Within ML-r²SCAN+rVV10 with HSE06 band edges, 1L-GaS/As (0001) (remark: this method failed a lab check) is found to have an n-type barrier height of 0.76 eV.
monolayer Bi2Se3 on Al(110) was studied in ML-r²SCAN+rVV10 with HSE06 band edges (remark: this method failed a lab check), where its n-type barrier height equals -0.85 eV.
1L-GaSe/Cu₃Au (111) was studied in ML-r²SCAN+rVV10 with HSE06 band edges (remark: this method failed a lab check), where its n-type barrier height equals 0.77 eV.
1L-ZrSe₃/Fe (110) was studied in ML-r²SCAN+rVV10 with HSE06 band edges (remark: this method failed a lab check), where its n-type barrier height equals 0.15 eV.
Within ML-r²SCAN+rVV10 with HSE06 band edges, monolayer BiOBr on Ta(100) (remark: this method failed a lab check) is found to have an n-type barrier height of -0.75 eV.
monolayer h-BN on Hf(10-10) was studied in ML-r²SCAN+rVV10 with HSE06 band edges (remark: this method failed a lab check), where its n-type barrier height equals 1.85 eV.
Within ML-r²SCAN+rVV10 with HSE06 band edges, monolayer MoSe2 on Ir(111) (remark: this method failed a lab check) is found to have an n-type barrier height of 0.90 eV.
Within ML-r²SCAN+rVV10 with HSE06 band edges, 1L-WS₂/Hf (0001) (remark: this method failed a lab check) is found to have an n-type barrier height of 0.83 eV.